Machine-learning estimates, not calculations

{"compound": "hexagonal Co(0001) with a trigonal Sb₂Te(0001) overlayer", "method": "estimated r2SCAN+rVV10", "work of separation [J m-2]": 1.63}
{"compound": "cubic YNiSb(110) with a tetragonal Ga₂AsP(100) [zincblende (110)] overlayer", "method": "estimated r2SCAN+rVV10", "work of separation [J m-2]": 1.49}